Estimates, from a fitted model

Columns: ML-estimated Debye temperature [K]; ML-estimated compression modulus [GPa]
SmIn2Ni is 250 80
BaMn2Al9 is 420 73
Sr2Mn2CoAs2O2 is 260 67
CaPtGa3 is 260 90
ErPdCr4 is 330 140
magnesium orthotellurate is 610 150
Sr2Mg2FeAs2O2 is 300 65
RuSbZr is 280 150
LaGe2Os2 is 270 140
Ta4Pd0.6Pt2.4Te16 is 160 42
Gd3Bi4Pt3 (I-43d) is 180 100
Fe3O5 is 590 220
Cd3Sb1.4925Bi0.398In0.0995Te0.01 is 130 47
Fe2O4S (Immm) is 410 72
NdPNi is 330 110
Ho5(SiP)2 is 310 80
Ba0.92Ni4Sb8Sn4 is 260 80
SrMo2B2 (I4/mmm) is 380 110
Fe6Ga2Se8Pb3O10 is 240 57
TbCu2.8Ga9.2 is 340 90
LuHSb4O12 is 450 150
Sc2CdGaBrO5 is 380 100
V0.76Ga0.24 is 410 150
YFe2B2S2O4 is 410 90
Eu2Re2O7 is 410 190
Nb0.9Ni2Sn2.1 (P4_2/mnm) is 290 140
Bi17Ir10 is 200 110
RbGa2Si2P5 is 350 55
Nb1.56Mn1.44 (P6_3/mmc) is 420 160
BaSn2Sb2 is 200 41
Si0.9Sn0.1 is 500 90
Hf10RuS3 is 260 140